## LaCu6Si4 in P-6m2
ML-DFT (r2SCAN) results
imaginary dielectric function ε_2 (interband only) at 1.5 eV: 24.5

## Sc3GaCu3MoPt5 in C2/m
ML-DFT (r2SCAN) results
imaginary dielectric function ε_2 (interband only) at 1.5 eV: 28.5